Estimated by a model fitted to DFT

AgAlTe2 (101) (I-42d) covered by Ag2F (10-10) (P-3m1) by ML-predicted r2SCAN+rVV10 (remark: this method failed a lab check: work of separation) → interfacial work of separation 1.42 J/m^2
Mo (110) bonded to OsO2 (101) by ML-predicted r2SCAN+rVV10 (remark: this method has passed no lab check, and failed one on pairs that react) → interfacial work of separation 4.38 J/m^2
HoTe (100) (Fm-3m) covered by WC (10-10) (P-6m2) by ML-predicted r2SCAN+rVV10 → interfacial work of separation 2.08 J/m^2
Ni3Sn4 (100) (C2/m) covered by ZrAl3 (001) (I4/mmm) by ML-predicted r2SCAN+rVV10 → interfacial work of separation 3.2 J/m^2
Cmcm YSi(111) on Pnma Co2Si(101) by ML-predicted r2SCAN+rVV10 → interfacial work of separation 3.45 J/m^2
TlSbTe2 (0001) (R-3m) covered by Au (111) (Fm-3m) by ML-predicted r2SCAN+rVV10 (remark: this method failed a lab check: work of separation) → interfacial work of separation 0.72 J/m^2
GeO2 (100) (P42/mnm) covered by FeRh (100) (Pm-3m) by ML-predicted r2SCAN+rVV10 (remark: this method failed a lab check: work of separation) → interfacial work of separation 3.1 J/m^2
Fe3Al2Si4 (001) (Cmcm) covered by Bi2Ru2O7 (111) (Fd-3m) by ML-predicted r2SCAN+rVV10 → interfacial work of separation 3.19 J/m^2
TbMg (110) (Pm-3m) covered by YSi2 (103) (I41/amd) by ML-predicted r2SCAN+rVV10 → interfacial work of separation 1.93 J/m^2
GaSe (0001) (P63/mmc) covered by SnSe2 (0001) (P-3m1) by ML-predicted r2SCAN+rVV10 → interfacial work of separation 0.29 J/m^2
SrF2 (111) (Fm-3m) covered by Nb2Se3 (10-1) (P21/m) by ML-predicted r2SCAN+rVV10 (remark: this method failed a lab check: work of separation) → interfacial work of separation 0.47 J/m^2
I4/mcm CuAl2(110) on Pm-3m FeNi3(100) by ML-predicted r2SCAN+rVV10 → interfacial work of separation 4.41 J/m^2